* CaSnS₃ (Pnma), neutral vacant S site, S-rich: ML-r²SCAN formation energy 1.71 eV
* Ho₄Ga₄Te₃Pd (Pnma): ML-GGA-PBEsol formation energy -0.96 eV per atom
* HgZn₃Si₂₁P₃ (P3̄1m): ML-r2SCAN+rVV10 formation energy -0.03 eV per atom
* Sr₂Ni₃PtSb₄ (P4̄m2): ML-r²SCAN plasma frequency 3.97 eV
* Ge/Si0.8125Ge0.1875 on InP(001): ML-HSE06 + spin-orbit coupling (remark: this method failed a lab check) electron barrier from the first layer into the second -0.32 eV
* MgAlBO₄ (Pnma), (100) face: ML-RPBE adsorption energy of OH by RPBE 1.06 eV
* IrO₂(110)/monolayer TiS₃: ML-r2SCAN+rVV10 with HSE06 band edges (remark: this method failed a lab check) electron barrier 0.15 eV
* Co₄Ir₇Ge₆ (Im3̄m): ML-r²SCAN shear modulus 88 GPa
* Fm3̄m KBr(100)/R3̄m RbLaO₂(0001) heterojunction, fit 4: ML-r2SCAN+rVV10 with HSE06 band edges valence offset (film less substrate) -4.13 eV
* Ag(110)/monolayer MoSi₂N₄: ML-r2SCAN+rVV10 with HSE06 band edges (remark: this method failed a lab check) electron barrier 0.03 eV
* Sc₂O₃ (Pmma), Sc vacancy migration, ion charge: 3, path: the easiest: ML-HSE06 on a learned potential's paths migration barrier 1.75 eV
* P-4m2 Ga2AsP(100) [zincblende (110)] on I4/mmm Sr2ZnN2(001): ML-r2SCAN+rVV10 with HSE06 band edges valence offset (film less substrate) -0.56 eV